| crystal | space group | case | functional | remark | result |
|---|---|---|---|---|---|
| As₀.₁₅Sb₀.₁₄S₀.₇₁ glass | - | - | ML-r²SCAN+D3 | a learned potential made the glass | form. energy 0.0 eV per atom |
| Ga₀.₀₇As₀.₀₆Se₀.₈₇ glass | - | - | ML-HSE06 hybrid DFT | a learned potential made the glass | predicted E_g excluding tail states 2.0 eV |
| R3̄m BaGeF₆(011̄2)/R3̄m B₆P(101̄1) heterojunction | - | - | ML-r²SCAN+rVV10 with HSE06 band edges | - | valence-band offset (BaGeF₆ minus B₆P) -4.6 eV |
| Fm-3m BaTe(100) on P63/mmc Li3P(0001), fit 2 | - | - | ML-r²SCAN+rVV10 with HSE06 band edges | - | valence-band offset (BaTe minus Li₃P) -0.7 eV |
| Si₀.₆Y₀.₃₃P₀.₀₇O₁.₈₇ glass | - | - | ML-r2SCAN meta-GGA | a learned potential made the glass | static relative permittivity 8 |
| interface of Y₀.₅La₀.₅InO₃ with Pb₀.₅Ba₀.₅TiO₃ grown on BaTi₀.₇₅Ge₀.₂₅O₃(001) | - | - | an ML model of a dielectric-dependent hybrid+SOC | this method failed a lab check | conduction-band offset (Ba₀.₅Pb₀.₅TiO₃ minus La₀.₅Y₀.₅InO₃) -1.5 eV |
| interface of GaP₀.₈₇₅As₀.₁₂₅ with Al₀.₀₆₂₅Ga₀.₉₃₇₅As₀.₅P₀.₅ grown on InAs₀.₀₆₂₅P₀.₉₃₇₅(110) | - | - | ML-HSE06+SOC | this method failed a lab check | conduction-band offset (Al₀.₀₆₂₅Ga₀.₉₃₇₅As₀.₅P₀.₅ minus GaAs₀.₁₂₅P₀.₈₇₅) 0.0 eV |
| hafnium magnesium aluminum oxynitride glass (Mg/(Hf+Mg+Al) = 0.18, Al/(Hf+Mg+Al) = 0.15, N/(N+O) = 0.28) | - | - | ML-r²SCAN+rVV10 | a learned potential made the glass | energy of formation from the elements -3.0 eV per atom |
| interface of InP with Al₀.₆₈₇₅In₀.₃₁₂₅As grown on Si₀.₂₅Ge₀.₇₅(001) | - | - | ML-HSE06+SOC | this method failed a lab check | conduction-band offset (In₀.₃₁₂₅Al₀.₆₈₇₅As minus InP) 0.4 eV |
| CsLa₂S₄ | P1̄, triclinic | - | ML-DD-r²SCANH with spin-orbit coupling | - | predicted E_gap 3.4 eV |
| Si₀.₆₄Al₀.₃₂P₀.₀₄O₁.₈₆ glass | - | - | ML-r²SCAN+rVV10 | a learned potential made the glass | density ρ 2.4 g/cm³ |
| Cd₄SeTe₃ | Pmn2₁, orthorhombic | F_Te, optimal growth conditions for forming the defect | ML-r²SCAN+rVV10 with HSE06 band edges | further charges may be stable | defect formation energy at mid-gap 1.2 eV |
| Cs₃PtO₄ | I4/mmm, tetragonal | (101) surface plane | ML-r2SCAN meta-GGA | - | IP 2.9 eV |
| Mn₂H₆ON₂ | P2₁/c, monoclinic | (001) surface plane | ML-r²SCAN+rVV10 | - | surface formation energy 0.3 J/m2 |
| niobium dioxide | P4₂/mnm, tetragonal | (110) surface plane | ML-r2SCAN meta-GGA | - | work function 4.0 eV |
| interface of BaTi₀.₂₅Sn₀.₇₅O₃ with BaTiO₃ grown on Sr₀.₅Pb₀.₅HfO₃(001) | - | - | an ML model of a dielectric-dependent hybrid+SOC | this method failed a lab check | conduction-band offset (BaTiO₃ minus BaSn₀.₇₅Ti₀.₂₅O₃) -0.7 eV |
| monolayer GaS on TiC(100) | - | - | ML-r²SCAN+rVV10 with HSE06 band edges | this method failed a lab check | electron injection barrier 0.7 eV |
| InAlSb₂ | Pmc2₁, orthorhombic | (110) surface plane | ML-r²SCAN+rVV10 | - | IP 4.9 eV |
| Pb3Mo2O7 | I4/mmm | (001) surface | ML-BEEF-vdW, on RPBE's structures | - | O adsorption energy (BEEF-vdW) 1.3 eV |
| MgCrSe4 | Pbam | (601) surface | ML-DFT (PBEsol) | - | work function 5.4 eV |
| interface of β-Ga₀.₇₅Al₁.₂₅O₃ with β-In₀.₂₅Al₀.₇₅GaO₃ grown on β-Ga₂O₃(001) | - | - | an ML model of a dielectric-dependent hybrid+SOC | this method failed a lab check | conduction-band offset (β-Al₀.₇₅In₀.₂₅GaO₃ minus β-Al₁.₂₅Ga₀.₇₅O₃) -0.7 eV |
| WSi2N4 | R3m | C on N's site | an ML model of the study of a defect (r²SCAN+rVV10, against HSE06's band edges) | further charges may be stable | energy of formation of the defect with the Fermi energy at the gap centre, in the growth limit that favours it 1.0 eV |
| 1L SnS₂ contacted by Bi(011̄2) | - | - | ML-r²SCAN+rVV10 with HSE06 band edges | this method failed a lab check | electron injection barrier 0.2 eV |
| C₁₅H₁₃N₅O | P1̄, triclinic | (100) surface plane | ML-r²SCAN+rVV10 | - | surface formation energy 0.1 J/m2 |